Cd3CaSe4 (space group Pmn21, No. 31), V_Se⁰, at the Se-rich extreme
functional: ML-r2SCAN+rVV10
formation energy E_f: 3.03 eV